Learned estimates of DFT results for materials that may not exist (not first-principles results)

| Crystal | Space group | System | Theory | Remark | Result |
|---|---|---|---|---|---|
| MnP₄ (manganese tetraphosphide) | P1̄ | Si incorporated on the P sublattice (Si_P), Δμ at the growth limit of lowest defect ΔH_f | ML-r2SCAN with HSE06 band edges | further charges may be stable | formation energy with Fermi level in mid gap 0.45 eV |
| thortveitite-type indium disilicate | - | Au in an interstitial position (Auᵢ) | an ML model of the study of a defect (r2SCAN, against HSE06's band edges) | further charges may be stable | defect's formation energy in mid-gap, under the growth that favours it 3.81 eV |
| Ga₂GeO₅ | Cmcm | Ge interstitial (Geᵢ), Δμ at the growth limit of lowest defect ΔH_f | ML-r2SCAN with HSE06 band edges | further charges may be stable | formation energy with Fermi level in mid gap 0.05 eV |
| Ga₃AlO₆ | P1̄ | Cu incorporated on the Ga sublattice (Cu_Ga), Δμ at the growth limit of lowest defect ΔH_f | ML-r2SCAN with HSE06 band edges | further charges may be stable | formation energy with Fermi level in mid gap 1.10 eV |
| defect spinel Zn₂Ti₃O₈ | - | Li incorporated on the Zn sublattice (Li_Zn), Δμ at the growth limit of lowest defect ΔH_f | ML-r2SCAN with HSE06 band edges | further charges may be stable | formation energy with Fermi level in mid gap 0.66 eV |
| Mg₂Ge (magnesium germanide) | Fm3̄m | H in an interstitial position (Hᵢ), Δμ at the growth limit of lowest defect ΔH_f | ML-r2SCAN with HSE06 band edges | further charges may be stable | formation energy with Fermi level in mid gap 1.57 eV |
| AgCd2AlS4 | I-42m | La on Al's site, in the growth that favours it most | ML-r2SCAN with HSE06 band edges | further charges may be stable | formation energy with Fermi level in mid gap 1.71 eV |
| Ac2ClF5 | Immm | O on F's site, in the growth that favours it most | ML-r2SCAN with HSE06 band edges | further charges may be stable | formation energy with Fermi level in mid gap 0.39 eV |
| ZnHgSe2 | P213 | Se on Hg's site, in the growth that favours it most | ML-r2SCAN+rVV10 with HSE06 band edges | further charges may be stable | formation energy with Fermi level in mid gap 1.26 eV |
| Eu₂Ti₂O₇ | P2₁ | F incorporated on the O sublattice (F_O), Δμ at the growth limit of lowest defect ΔH_f | ML-r2SCAN with HSE06 band edges | further charges may be stable | formation energy with Fermi level in mid gap -0.92 eV |
| Ra₃V₂O₈ | R3̄m | Lu incorporated on the vanadium sublattice (Lu_V), Δμ at the growth limit of lowest defect ΔH_f | ML-r2SCAN with HSE06 band edges | further charges may be stable | formation energy with Fermi level in mid gap 2.22 eV |
| MgAl₂O₄ (magnesium aluminum oxide) | Fd3̄m | S incorporated on the O sublattice (S_O), Δμ at the growth limit of lowest defect ΔH_f | ML-r2SCAN with HSE06 band edges | further charges may be stable | formation energy with Fermi level in mid gap 2.34 eV |
| GaGe₃As₄ | P4₃32 | Ga-on-Ge antisite (Ga_Ge), Δμ at the growth limit of lowest defect ΔH_f | ML-r2SCAN+rVV10 with HSE06 band edges | further charges may be stable | formation energy with Fermi level in mid gap 0.11 eV |
| Ca4SiAs2P2 | P42/nmc | P vacancy, in the growth that favours it most | ML-r2SCAN with HSE06 band edges | further charges may be stable | formation energy with Fermi level in mid gap 0.67 eV |
| enargite-type copper thiophosphate | - | O incorporated on the S sublattice (O_S), Δμ at the growth limit of lowest defect ΔH_f | ML-r2SCAN with HSE06 band edges | further charges may be stable | formation energy with Fermi level in mid gap 0.65 eV |
| NaCaPO4 | Cmcm | O vacancy | an ML model of the study of a defect (r2SCAN, against HSE06's band edges, with one trapped carrier's self-interaction removed) | further charges may be stable | defect's formation energy in mid-gap, under the growth that favours it 1.19 eV |